Surrogate-model predictions

Within ML-estimated r2SCAN+rVV10, P63/mmc GaS(0001) on Pnnm InS(010) is found to have a W_sep of 0.18 J m-2.
Within ML-estimated r2SCAN+rVV10, the cubic Fe(110)/hexagonal Zr(10-10) interface is found to have a W_sep of 4.12 J m-2.
Pm-3m LiTl(111) on Pm-3m TbZn(100) was studied in ML-estimated r2SCAN+rVV10, where its W_sep equals 2.23 J m-2.
the hexagonal Ru7B3(0001)/orthorhombic Rb2S3(110) interface was studied in ML-estimated r2SCAN+rVV10 (remark: this method failed a lab check: work of separation), where its W_sep equals 1.71 J m-2.
Ru(0001)/sinoite-structured Si2N2O(010) was studied in ML-estimated r2SCAN+rVV10 (remark: this method failed its lab check), where its W_sep equals 2.55 J m-2.
the trigonal BeF2(01-11)/cubic GaAs(110) interface was studied in ML-estimated r2SCAN+rVV10, where its W_sep equals 0.44 J m-2.
Pm-3m YPt3(111) on Pbam Ca2SnO4(010) was studied in ML-estimated r2SCAN+rVV10 (remark: this method failed a lab check: work of separation), where its W_sep equals 2.12 J m-2.
the B2 HoRh(110)/cubic YH2(110) interface was studied in ML-estimated r2SCAN+rVV10, where its W_sep equals 1.91 J m-2.
Within ML-estimated r2SCAN+rVV10, the hexagonal Tm(0001)/orthorhombic PbCl2(100) interface (remark: this method failed a lab check: work of separation) is found to have a W_sep of 2.19 J m-2.
Within ML-estimated r2SCAN+rVV10, P63/mmc Sr(10-11) on P-6m2 ZrTe(10-10) is found to have a W_sep of 1.32 J m-2.
Cmcm ZrGe2(010) on P6/mmm ThIr5(10-10) was studied in ML-estimated r2SCAN+rVV10, where its W_sep equals 3.7 J m-2.
Fd-3m PrPt2(111) on Fm-3m Ac(111) was studied in ML-estimated r2SCAN+rVV10, where its W_sep equals 2.5 J m-2.
the pyrochlore Gd2Ti2O7(100)/orthorhombic Y3TaO7(010) interface was studied in ML-estimated r2SCAN+rVV10, where its W_sep equals 1.36 J m-2.
CuAu(101)/B-terminated aluminium diboride-structured VB2(0001) was studied in ML-estimated r2SCAN+rVV10 (remark: this method has passed no lab check, and failed one on pairs that react), where its W_sep equals 2.85 J m-2.
Within ML-estimated r2SCAN+rVV10, the tetragonal W5Si3(101)/B2 YAg(100) interface is found to have a W_sep of 3.73 J m-2.
Pcca BiGaO3(100) on Cmc21 Si2N2O(110) was studied in ML-estimated r2SCAN+rVV10, where its W_sep equals 2.51 J m-2.